Compound, Symmetry, Case, Theory, Remark, Result
B1 MgO(100)/orthorhombic Si2CN4(100) heterojunction, -, -, ML-r2SCAN+rVV10 with HSE06 band edges, -, valence offset (film less substrate) -1.1 eV
Ag2CdGeTe3Se, #8, nickel interstitial, "an ML model of the study of a defect (r2SCAN+rVV10, against HSE06's band edges)", further charges may be stable, "defect's formation energy in mid-gap, under the growth that favours it 1.6 eV"
NaBa3NpO6 (sodium barium neptunium oxide), #167, (01-12) face, ML-DFT (r2SCAN), -, ionization potential 1.9 eV
FeIn2ZrO6, P1, -, ML-hybrid DFT (HSE06), -, estimated band gap 1.7 eV